{"compound": "AlCrS₃", "space_group": "Pnma", "system": "at a temperature of 300 K", "method": "ML-DFT-r2SCAN", "κL (isotopically pure) [W m-1 K-1]": 21.6}
{"compound": "Tl3AsS4", "space_group": "Pnma", "system": "temperature: 300", "method": "ML-r²SCAN+rVV10", "Tr(κL)/3 of the isotopically pure material at 300 K (BTE, r2SCAN functional) [W m-1 K-1]": 0.318}